Machine-learning estimates, not calculations

PbO (001) with an Ag (001) overlayer was studied in ML-predicted r²SCAN+rVV10 (remark: this method failed a lab check: a work of adhesion's change between two substrates), where its work of separation equals 0.7 J m⁻².
Within ML-predicted r²SCAN+rVV10, Fd-3m LaMg2(111) on Fd-3m ZrW2(111) is found to have a work of separation of 3.49 J m⁻².
Pmmn TaNi3(100) on P2/c ZnWO4(010) was studied in ML-predicted r²SCAN+rVV10 (remark: this method failed a lab check: work of separation), where its work of separation equals 1.92 J m⁻².
Ga(010) on MoB(110) (α-MoB structure) was studied in ML-predicted r²SCAN+rVV10 (remark: this method has passed no lab check, and failed one on pairs that react), where its work of separation equals 2.52 J m⁻².
LiAlO₂ (100) with a Ce (001) overlayer was studied in ML-predicted r²SCAN+rVV10 (remark: this method failed a lab check: a work of adhesion's change between two substrates), where its work of separation equals 0.66 J m⁻².
Within ML-predicted r²SCAN+rVV10, the NbSi₂ (0001) (P6₂22)/Ag₂BaGeS₄ (110) (I4̄2m) interface (remark: this method failed a lab check: work of separation) is found to have a work of separation of 1.35 J m⁻².
Within ML-predicted r²SCAN+rVV10, Ir(111) on Ta-ended Ta2N(0001) (ε-Fe2N structure) (remark: this method has passed no lab check, and failed one on pairs that react) is found to have a work of separation of 6.78 J m⁻².
B₂O₃ (011̄1) with an Ir (111) overlayer was studied in ML-predicted r²SCAN+rVV10 (remark: this method failed a lab check: a work of adhesion's change between two substrates), where its work of separation equals 0.48 J m⁻².